Calculated results with some random noise added

diamond, one Al atom in place of a host C atom next to a single C vacancy | approximate HSE06 | association energy for Al_C(0) + v_C(0) → Al_C–v_C(0): 7.13 eV
bulk 2H-WSe2, Cl_Se-P_Se pair | approximate HSE06 | energy released by the reaction Cl_Se(+1) + P_Se(-1) → Cl_Se–P_Se(0): 0.38 eV
rhombohedral perovskite LaAlO3, interstitial H next to interstitial H | approximate HSE06 | binding energy when E_F lies at the valence band's top: 0.27 eV
bixbyite Y2O3, vacancy left by a missing O atom directly beside a single Zr atom replacing Y | approximate HSE06 | neutral-state association energy: 0.8 eV
ZB GaAs, S on As's site next to S on As's site | approximate HSE06 | binding energy (positive if they attract) (S_As(+1) + S_As(+1) → S_As–S_As(+2)): -0.61 eV
α-quartz SiO2, Ga on Si's site next to interstitial H | approximate HSE06 | binding energy in the neutral charge state: 5.95 eV
cubic ZnSe, Cl_Se-N_Se pair | approximate HSE06 | charge-neutral pair binding energy: 3.08 eV
monoclinic HfO2, one F atom in an interstitial position and the La_Hf substitutional defect on neighbouring sites | approximate HSE06 (remark: F_i can rearrange into a lower defect) | complex binding energy for total charge -2: 0.39 eV
crystalline InGaZnO4, with Ga and Zn ordered in rows, F interstitial beside substitutional W on the In sublattice | approximate HSE06 (remark: W_In(+3) may not be converged; F_i can rearrange into a lower defect) | binding energy (positive if they attract) (W_In(+3) + F_i(-1) → W_In–F_i(+2)): 1.22 eV
monoclinic Ga2O3, H at an interstitial site immediately neighbouring Ti on the Ga sublattice | approximate HSE06 | binding energy (positive if they attract) (Ti_Ga(+1) + H_i(+1) → Ti_Ga–H_i(+2)): -0.13 eV
cubic In2O3, nearest-neighbour configuration of a single W atom replacing In and N substituting for O | approximate HSE06 | neutral binding energy: 3.24 eV
rutile TiO2, substitutional fluorine on the oxygen sublattice beside a fluorine atom occupying an oxygen site | approximate HSE06 (remark: sensitive to the host's soft mode) | binding energy (positive if they attract) (F_O(+1) + F_O(+1) → F_O–F_O(+2)): 0.05 eV
fluorite CaF2, La in place of one Ca atom paired with La substituting for Ca | approximate HSE06 | binding energy for La_Ca(0) + La_Ca(+1) → La_Ca–La_Ca(+1): 0.08 eV
β-Si3N4, B_Si-V_N pair | approximate HSE06 (remark: B_Si–v_N(-2) has rearranged away from the named sites) | complex binding energy for total charge -2: -0.3 eV
4H-SiC in P63mc, N_C-O_i complex | approximate HSE06 | binding energy (positive if they attract) (N_C(+1) + O_i(0) → N_C–O_i(+1)): 0.29 eV
Hf0.5Zr0.5O2 in hafnia's polar orthorhombic form, with Hf and Zr in alternate (001) planes, substitutional F on the O site and the Zr monovacancy side by side | approximate HSE06 (remark: F_O–v_Zr can rearrange into a lower defect; v_Zr can rearrange into a lower defect) | reaction energy gain for F_O(+1) + v_Zr(-4) → F_O–v_Zr(-3): 1.31 eV
c-Si, Ga_Si substitutional defect and one Fe atom in an interstitial position on neighbouring sites | approximate HSE06 | stabilization energy of the pair in Ga_Si(-1) + Fe_i(+1) → Ga_Si–Fe_i(0): 0.57 eV
α-quartz GeO2, complex of silicon replacing a germanium atom and a vacant oxygen site | approximate HSE06 (remark: Si_Ge–v_O(+2) may not be converged) | binding energy of the complex formed via Si_Ge(0) + v_O(+2) → Si_Ge–v_O(+2): 0 eV
ZrSiO4 in I41/amd, substitutional aluminum on the silicon sublattice next to a La_Zr substitution | approximate HSE06 (remark: the host may rearrange around Al_Si–La_Zr(+1)) | defect-pair binding energy for Al_Si(+1) + La_Zr(0) → Al_Si–La_Zr(+1): 0.32 eV
wurtzite AlN in P63mc, Si on the Al site beside an O_N substitution | approximate HSE06 | binding energy of the +2 complex: -0.86 eV
wurtzite GaN, O occupying one N site next to an empty N lattice site | approximate HSE06 | fixed-charge binding energy for O_N(+1) + v_N(0) → O_N–v_N(+1): 0.19 eV
Ge-I, As_Ge-V_Ge complex | approximate HSE06 | stabilization energy of the pair in As_Ge(+1) + v_Ge(-2) → As_Ge–v_Ge(-1): 1.24 eV
zinc-blende ZnTe, Al_Zn-V_Te complex | approximate HSE06 (remark: Al_Zn–v_Te can rearrange into a lower defect; v_Te can rearrange into a lower defect) | complex binding energy for total charge +3: -1.55 eV
rutile SnO2 in P42/mnm, nearest-neighbour pair of a single Zn atom replacing Sn and one In atom in place of a host Sn atom | approximate HSE06 (remark: the host may rearrange around In_Sn–Zn_Sn(0)) | neutral-state association energy: 1.01 eV